Machine-learning estimates, not calculations

film of Be (0001) on anatase-type TiO<sub>2</sub> (101) by ML-estimated r2SCAN+rVV10 (remark: this method failed a lab check: a work of adhesion's change between two substrates) → work of separation W<sub>sep</sub> 0.9 J/m2
P63/mmc LaSeF(0001) on R-3m GeSb2Te4(0001) by ML-estimated r2SCAN+rVV10 → work of separation W<sub>sep</sub> 0.33 J/m2
Co<sub>2</sub>Si (100) grown on TiS<sub>3</sub> (101) by ML-estimated r2SCAN+rVV10 (remark: this method failed a lab check: work of separation) → work of separation W<sub>sep</sub> 2.84 J/m2
Cu<sub>2</sub>HgSiTe<sub>4</sub> (110) grown on ZnTe (110) by ML-estimated r2SCAN+rVV10 → work of separation W<sub>sep</sub> 0.57 J/m2
bcc W (111) grown on NiCl<sub>2</sub> (0001) by ML-estimated r2SCAN+rVV10 (remark: this method failed a lab check: work of separation) → work of separation W<sub>sep</sub> 0.54 J/m2
Fd-3m PrPt2(110) on Pm-3m TiRe(110) by ML-estimated r2SCAN+rVV10 → work of separation W<sub>sep</sub> 4.01 J/m2
Ni<sub>3</sub>S<sub>2</sub> (10-11) grown on Ag (111) by ML-estimated r2SCAN+rVV10 → work of separation W<sub>sep</sub> 1.4 J/m2
Ni(111) on B-ended ReB2(0001) (rhenium diboride structure) by ML-estimated r2SCAN+rVV10 (remark: this method has passed no lab check, and failed one on pairs that react) → work of separation W<sub>sep</sub> 4.19 J/m2
Fm-3m Cu(100) on Pbca PdS2(001) by ML-estimated r2SCAN+rVV10 (remark: this method failed a lab check: work of separation) → work of separation W<sub>sep</sub> 1.31 J/m2
Rh<sub>2</sub>P (100) grown on fcc Co (111) by ML-estimated r2SCAN+rVV10 → work of separation W<sub>sep</sub> 4.05 J/m2
TiW (111) [bcc (111)] grown on Cr<sub>3</sub>Si (100) by ML-estimated r2SCAN+rVV10 → work of separation W<sub>sep</sub> 4.55 J/m2
HgIn (01-12) grown on W<sub>5</sub>Si<sub>3</sub> (110) by ML-estimated r2SCAN+rVV10 → work of separation W<sub>sep</sub> 2.24 J/m2
ZrH<sub>2</sub> (101) grown on CaAg (001) by ML-estimated r2SCAN+rVV10 → work of separation W<sub>sep</sub> 1.36 J/m2
P63/mmc Co(0001) on Cmcm VB(010) by ML-estimated r2SCAN+rVV10 → work of separation W<sub>sep</sub> 6.04 J/m2
Tc (0001) grown on PrCd (110) by ML-estimated r2SCAN+rVV10 → work of separation W<sub>sep</sub> 3.16 J/m2
TiAl (101) grown on ferroelectric orthorhombic HfO<sub>2</sub> (110) by ML-estimated r2SCAN+rVV10 (remark: this method failed a lab check: work of separation) → work of separation W<sub>sep</sub> 2.16 J/m2
NbB<sub>2</sub> (10-11) grown on Ti<sub>3</sub>B<sub>4</sub> (001) by ML-estimated r2SCAN+rVV10 → work of separation W<sub>sep</sub> 3.74 J/m2
Ir (111) grown on Nb<sub>2</sub>O<sub>5</sub> (100) by ML-estimated r2SCAN+rVV10 (remark: this method failed a lab check: work of separation) → work of separation W<sub>sep</sub> 1.69 J/m2
W<sub>2</sub>C (010) grown on PdF<sub>4</sub> (010) by ML-estimated r2SCAN+rVV10 (remark: this method failed a lab check: work of separation) → work of separation W<sub>sep</sub> 5.64 J/m2
I4/mmm In(101) on I4/mmm K2HgO2(110) by ML-estimated r2SCAN+rVV10 (remark: this method failed a lab check: work of separation) → work of separation W<sub>sep</sub> 0.63 J/m2
AgAlS<sub>2</sub> (101) grown on KAuO<sub>2</sub> (010) by ML-estimated r2SCAN+rVV10 → work of separation W<sub>sep</sub> 0.36 J/m2
ZrMo<sub>2</sub>O<sub>8</sub> (001) grown on LuVO<sub>4</sub> (100) by ML-estimated r2SCAN+rVV10 → work of separation W<sub>sep</sub> 0.64 J/m2
cubic PbTiO<sub>3</sub> (100) grown on CuScO<sub>2</sub> (11-20) by ML-estimated r2SCAN+rVV10 → work of separation W<sub>sep</sub> 1.49 J/m2
Fd-3m Si(111) on Fm-3m KBr(110) by ML-estimated r2SCAN+rVV10 → work of separation W<sub>sep</sub> 0.63 J/m2
MnPS<sub>3</sub> (001) grown on Cu<sub>2</sub>CdSiS<sub>4</sub> (110) by ML-estimated r2SCAN+rVV10 → work of separation W<sub>sep</sub> 0.26 J/m2
Al (111) grown on NdOBr (001) by ML-estimated r2SCAN+rVV10 (remark: this method failed a lab check: work of separation) → work of separation W<sub>sep</sub> 0.25 J/m2
film of Au (001) on baddeleyite-type ZrO<sub>2</sub> (111) by ML-estimated r2SCAN+rVV10 (remark: this method failed a lab check: a work of adhesion's change between two substrates) → work of separation W<sub>sep</sub> 0.73 J/m2
P63/mmc Zr(0001) on Pm-3m MgAu(100) by ML-estimated r2SCAN+rVV10 → work of separation W<sub>sep</sub> 3.16 J/m2
Gd<sub>2</sub>BiO<sub>2</sub> (101) grown on Pt<sub>2</sub>Si (100) by ML-estimated r2SCAN+rVV10 → work of separation W<sub>sep</sub> 1.55 J/m2
Ba<sub>2</sub>PbO<sub>4</sub> (110) grown on RbLuO<sub>2</sub> (0001) by ML-estimated r2SCAN+rVV10 → work of separation W<sub>sep</sub> 0.51 J/m2
I4/mcm Fe2B(101) on Cmcm Pd3S(111) by ML-estimated r2SCAN+rVV10 → work of separation W<sub>sep</sub> 3.04 J/m2
Sc<sub>5</sub>Si<sub>3</sub> (10-10) grown on ScAs (100) by ML-estimated r2SCAN+rVV10 → work of separation W<sub>sep</sub> 1.94 J/m2